Estimated by a model fitted to DFT

At the ML-predicted HSE06 level, N on the O sublattice adjacent to a single Sc atom replacing Hf in ferroelectric orthorhombic HfO2 shows an equilibrium binding energy at the conduction band's bottom of -0.37 eV. According to ML-estimated HSE06, the nearest-neighbour pair of Al on the Si sublattice and Mn at an interstitial site in silicon has a binding energy for Al_Si(-1) + Mn_i(+1) → Al_Si–Mn_i(0) of 0.73 eV. At the surrogate HSE06 level, the nearest-neighbour configuration of the Sn_Ga substitutional defect and As at a site normally held by Ga in cubic GaAs shows a binding energy (positive if they attract) (As_Ga(+2) + Sn_Ga(+1) → As_Ga–Sn_Ga(+3)) of -0.58 eV. At the ML-estimated HSE06 level, the first-neighbour pair formed by In occupying one Zr site and Si substituting for Zr in monoclinic ZrO2 shows a binding energy with pair and constituents neutral of 0.76 eV. At the ML-estimated HSE06 level, a Hf_In substitution paired with a Be_i interstitial in zinc-blende InP shows a binding energy with the Fermi level at the conduction band's bottom of 0.3 eV. At the surrogate HSE06 level, one Mn atom in an interstitial position with Hf substituting for Sn as its nearest neighbour in tetragonal rutile SnO2 shows a binding energy (positive if they attract) (Hf_Sn(0) + Mn_i(0) → Hf_Sn–Mn_i(0)) of 0.22 eV. According to surrogate HSE06, interstitial Cr paired with a Cr atom at an interstitial site in cubic In2O3 has an energy lowering upon pairing, Cr_i(0) + Cr_i(+1) → Cr_i–Cr_i(+1) of 0.89 eV. At the ML-HSE06 level, a nearest-neighbor pair of interstitial manganese and chlorine substituting for carbon in 4H-SiC shows a pair binding energy at total charge +4 of -1.35 eV.